- monolayer HfS2 on Re(10-10): ML-r2SCAN+rVV10 unrelaxed work of adhesion 2.2 J/m^2
- amorphous zinc-arsenic-selenium (27 at.% Zn, 12 at.% As and 61 at.% Se): ML-r2SCAN with HSE06's shift (remark: a learned potential made the glass; this method failed a lab check) estimated Tauc bandgap Eg 1.6 eV
- Y5PtGa2 (1 0 0) surface (space group #55): ML-r2SCAN meta-GGA work function Φ 2.9 eV
- Li2BaW2O8 (space group #15): ML-HSE06 hybrid DFT high-frequency dielectric constant 2.8